Approximate values: calculated results with some random noise added.

The approximate HSE prediction for the energy relative to the main interface site (in place of Si, in the second atomic layer of Si) of the Si-on-Si$_{0.75}$Ge$_{0.25}$(001) heterojunction with Pb incorporated on an interfacial Ge or Si lattice site (1.66·10¹⁴ at./cm²) (remark: the alloy is an ordered stand-in) is 0.02 eV.
Question: For substitutional Mg on the Ga or In site at the In$_{0.25}$Ga$_{0.75}$As/GaAs(001) heterointerface (1.56·10¹⁴ at./cm²), what is the energy relative to the main interface site (in place of Ga, in the first atomic layer of GaAs) in approximate r²SCAN? Answer: about 0.2 eV.
Method: approximate HSE; property: energy relative to the main interface site (in place of In, in the fourth atomic layer of In0.5Ga0.5P); structure: Si substituting for Al, Ga or In at the In$_{0.5}$Al$_{0.5}$P/In$_{0.5}$Ga$_{0.5}$P(001) interface (1.55·10¹⁴ at./cm²); value: about 0.0 eV.
The energy relative to the main interface site (as an interstitial, in the interface) that approximate r²SCAN assigns to interstitial H at the Si/Si$_{0.75}$Ge$_{0.25}$(001) interface (1.66·10¹⁴ at./cm²) (remark: the alloy is an ordered stand-in) is about 0.01 eV.
The energy relative to the main interface site (in place of Ge, in the second atomic layer of Si0.5Ge0.5) obtained with approximate r²SCAN for Mg in place of Ge or Si at the interface of Si0.5Ge0.5 on Si(111) (1.95×10¹⁴ per cm²) (remark: the alloy is an ordered stand-in) is about 0.08 eV.
The energy relative to the main interface site (as an interstitial, in the interior of GaAs) for the O interstitial at the interface between GaAs and the Ge(110) substrate (1.46·10¹⁴ at./cm²), according to approximate HSE, is about 0.7 eV.
